| Crystal | Space group | Method | Vibrational free energy at 600 K [meV atom⁻¹] |
|---|---|---|---|
| LiP₄N₇ | P3c1 | ML-DFT-r2SCAN | 54 |
| Mg5Nb4O15 | P-3c1 | ML-DFT-r2SCAN | -24 |
| ScCu₂ | Fd3̄m | ML-DFT-r2SCAN | -154 |
| Rb2HfBrI5 | I4mm | ML-r2SCAN+rVV10 | -296 |
| Ba₃GeS₅ | Pnma | ML-r2SCAN+rVV10 | -172 |
| Dy₆Ag₃Ge₆SbO₂₅ | P1 | ML-DFT-r2SCAN | -66 |
| RbAlBr₄ | Pnma | ML-r2SCAN+rVV10 | -241 |
| TaMnIn₄B₂O₁₂ | P1̄ | ML-r2SCAN+U | -34 |